Learned estimates of DFT results for real and hypothetical materials.

Compound	Space group	Theory	Effective mass of electrons [m_e]
LiMg2Ge2SbP5	C2	ML-r2SCAN meta-GGA	0.54
C12H12BiNBa3S	P21	ML-r2SCAN+rVV10	2.00
Sr3In2O5F2	I4/mmm	ML-r2SCAN meta-GGA	0.37
SrCrTeO6	P-31c	ML-r2SCAN meta-GGA	23.5
Ho2O2S	P-3m1	ML-r2SCAN meta-GGA	0.65
BiZn2InO6	R3	ML-r2SCAN+U	0.211
K2La2PbS6	C2/m	ML-r2SCAN+rVV10	0.80
Li5NpN4	Immm	ML-r2SCAN meta-GGA	5.1
Y6Ge3IBr10	P-1	ML-r2SCAN+rVV10	1.08
MgBeO2	Pna2_1	ML-r2SCAN+rVV10	0.46
Ba2Ca2PrAgF12	P3	ML-r2SCAN meta-GGA	0.70
MgNiF6	P1	ML-r2SCAN+U	7.5
BaAg2SiTe3O	P1	ML-r2SCAN+rVV10	0.34
Ba6GdHf6NbO26	C2/c	ML-r2SCAN+rVV10	1.83
Ra3GaRhO6	C2/c	ML-r2SCAN+U	1.29
RbNaCaBr4	Imma	ML-r2SCAN+rVV10	0.40
W2O3(PO4)2	P2_1/c	ML-r2SCAN+U	3.3
Lu2Cr3FeNi3O13	P2_1	ML-r2SCAN+U	9.4
Mg2InGaI6	P2_1/m	ML-r2SCAN+rVV10	0.69
Ca2WMoO6	P2_1/c	ML-r2SCAN meta-GGA	1.53
FrV(SO4)2	P-3	ML-r2SCAN+U	8.9
KSb2S4	P-1	ML-r2SCAN+rVV10	0.57
C2H12Cl6N6Sn	C2/c	ML-r2SCAN+rVV10	1.34
CaSi4O9	P2_1	ML-r2SCAN meta-GGA	0.54
SrLaCo2O5	C2/m	ML-r2SCAN+U	1.66
ZnHg2Te3	Cmc21	ML-r2SCAN+rVV10	0.050
BaGeB2S6	P1	ML-r2SCAN meta-GGA	1.23
NaDy3O4Cl2	Amm2	ML-r2SCAN meta-GGA	0.69
Na3LiTe2O8	Fd-3m	ML-r2SCAN+rVV10	0.49
SrSc2O4	Cmcm	ML-r2SCAN+rVV10	0.79
Sr2GaNbO6	P2_1/c	ML-r2SCAN meta-GGA	2.08
BaSrBe4N4	P4/nbm	ML-r2SCAN+rVV10	0.51